Estimated by a model fitted to DFT

Ni3B (001) [Pnma]/Ag (100) [Fm-3m] interface by estimated r2SCAN+rVV10 → work of separation 2.7 J/m²
Pb2O3 (10-1) [P2_1/c]/InGaO3 (0001) [P6_3/mmc] interface by estimated r2SCAN+rVV10 → work of separation 1.2 J/m²
Ta2Ni (211) [I4/mcm]/Pd3S (001) [Cmcm] interface by estimated r2SCAN+rVV10 → work of separation 4.3 J/m²
Fm-3m Co2MnGe(110) on Pnma Ir2Si(100) by estimated r2SCAN+rVV10 → work of separation 4 J/m²